Estimated by a model fitted to DFT

At the ML-estimated r2SCAN+rVV10 level, the P6/mmm LaGa₂(10-12)/Pm-3m BaZrO₃(100) interface (remark: this method failed a lab check: work of separation) shows a W_sep of 1.82 J/m².
At the ML-estimated r2SCAN+rVV10 level, the P-6m2 TaN(11-20)/Pm-3m VRh₃(110) interface shows a W_sep of 4.09 J/m².